film of trimolybdenum phosphide on zinc sulfide (001)
functional: ML-r2SCAN with HSE06 band edges
remark: this method failed a lab check
Φ_Bn: 1.3 eV